Output of a DFT surrogate for possibly hypothetical materials

ML-r²SCAN with HSE06's shift gives amorphous 86.4SiO2·13.6Bi2O3 (remark: a learned potential made the glass; this method failed a lab check) an estimated E_Tauc of 4.74 eV.